Machine-learning estimates, not calculations

P-6m2 MoP(0001) on R-3m CsICl2(10-11) by ML-predicted r2SCAN+rVV10 (remark: this method failed a lab check: work of separation) => separation work 2.3 J/m²
trigonal Ti2O(10-10)/rhombohedral TlBiTe2(10-14) interface by ML-predicted r2SCAN+rVV10 (remark: this method failed a lab check: work of separation) => separation work 2.6 J/m²
cubic ScPt3(110)/MgCu2-type YPt2(110) interface by ML-predicted r2SCAN+rVV10 => separation work 4.4 J/m²
cubic NdSe(100)/cubic TaN(100) interface by ML-predicted r2SCAN+rVV10 => separation work 1.3 J/m²
cubic Laves phase YRh2(111)/α-Ti3AlC2(0001) interface by ML-predicted r2SCAN+rVV10 => separation work 3.8 J/m²
tetragonal ZrH2(112)/tetragonal CaMoO4(112) interface by ML-predicted r2SCAN+rVV10 (remark: this method failed a lab check: work of separation) => separation work 1.5 J/m²
FeSi-type PdGa(111)/L12 ThRh3(111) interface by ML-predicted r2SCAN+rVV10 => separation work 3.2 J/m²
orthorhombic Pd3B(110)/B1 NaH(100) interface by ML-predicted r2SCAN+rVV10 (remark: this method failed a lab check: work of separation) => separation work 1.4 J/m²
face-centered cubic Pd(100)/cubic LaRu2(100) interface by ML-predicted r2SCAN+rVV10 => separation work 4 J/m²
hexagonal Sm(0001)/orthorhombic CaAg(010) interface by ML-predicted r2SCAN+rVV10 => separation work 1.3 J/m²
orthorhombic FeAl6(001)/hexagonal WC(10-11) interface by ML-predicted r2SCAN+rVV10 => separation work 3.7 J/m²
tetragonal TiSb2(101)/cubic HfN(100) interface by ML-predicted r2SCAN+rVV10 => separation work 1.8 J/m²